Surrogate-model predictions

- P42/n Nb3Si(100) on Pm-3m HoMg(100): ML-predicted r2SCAN+rVV10 work of separation 3.2 J/m²
- Immm Nb3B4(101) on P63/mmc Ho(10-11): ML-predicted r2SCAN+rVV10 work of separation 4 J/m²